Formula & Functional & Remark & ΔE_form [eV atom⁻¹] \\
\hline
amorphous Ga22Se78 & ML-r²SCAN+D3 & a learned potential made the glass & -0.24 \\